# Values estimated by a neural network

With ML-r2SCAN+U, we obtain for LiCo(SO4)(OH) (P21/c) (at 300 K) a median speed (heat carriers) of 2.97 km/s.
Calculations on MnPt3S8 (R-3m) (at 300 K) with ML-r2SCAN+rVV10 yield a median speed (heat carriers) of 2.70 km/s.
With ML-r2SCAN+rVV10, we obtain for SbP2S6 (P1) (at 300 K) a median speed (heat carriers) of 2.02 km/s.
With ML-r²SCAN, we obtain for Ba2Sn3Mo2O11 (P1) (at 300 K) a median speed (heat carriers) of 2.42 km/s.
Calculations on olivine-type LiCoAsO4 (at 300 K) with ML-r2SCAN+U yield a median speed (heat carriers) of 3.03 km/s.
Calculations on Fr3NaPb4 (Cmcm) (at 300 K) with ML-r²SCAN yield a median speed (heat carriers) of 1.000 km/s.
With ML-r2SCAN+rVV10, we obtain for As2Se2S (R-3m) (at 300 K) a median speed (heat carriers) of 2.28 km/s.
Calculations on Zn2SeF8 (P3) (at 300 K) with ML-r²SCAN yield a median speed (heat carriers) of 2.21 km/s.
Calculations on Cu2B2Se3S (C2) (at 300 K) with ML-r²SCAN yield a median speed (heat carriers) of 3.01 km/s.
Calculations on C14H10N6S4Zn (P21212) (at 300 K) with ML-r²SCAN yield a median speed (heat carriers) of 2.00 km/s.
With ML-r²SCAN, we obtain for ThH2Se (R3m) (at 300 K) a median speed (heat carriers) of 2.24 km/s.
With ML-r2SCAN+U, we obtain for KIn(SeO4)2 (C2/m) (at 300 K) a median speed (heat carriers) of 2.02 km/s.
Calculations on Ca5As4 (P2) (at 300 K) with ML-r2SCAN+rVV10 yield a median speed (heat carriers) of 2.57 km/s.
With ML-r²SCAN, we obtain for Ba5Ge3B10S30 (P1) (at 300 K) a median speed (heat carriers) of 2.12 km/s.
Calculations on Ra2S3 (Cmc21) (at 300 K) with ML-r2SCAN+rVV10 yield a median speed (heat carriers) of 1.52 km/s.
With ML-r2SCAN+rVV10, we obtain for Rb3Ra3GaSe9 (R3) (at 300 K) a median speed (heat carriers) of 1.32 km/s.
With ML-r2SCAN+rVV10, we obtain for Zr4Se7S (C2/m) (at 300 K) a median speed (heat carriers) of 2.38 km/s.
With ML-r²SCAN, we obtain for ScYCO (R-3m) (at 300 K) a median speed (heat carriers) of 4.13 km/s.
With ML-r²SCAN, we obtain for AgB6C (Amm2) (at 300 K) a median speed (heat carriers) of 5.06 km/s.
With ML-r²SCAN, we obtain for Fe4SiP2Se8S5 (P3) (at 300 K) a median speed (heat carriers) of 1.89 km/s.
With ML-r²SCAN, we obtain for PdSO3 (Cm) (at 300 K) a median speed (heat carriers) of 2.72 km/s.
Calculations on SrZrGe2O7 (I41/acd) (at 300 K) with ML-r²SCAN yield a median speed (heat carriers) of 3.04 km/s.
With ML-r²SCAN, we obtain for ScBi3Rh2F18 (P-1) (at 300 K) a median speed (heat carriers) of 1.96 km/s.
With ML-r²SCAN, we obtain for Na2RuF6 (Cmce) (at 300 K) a median speed (heat carriers) of 2.24 km/s.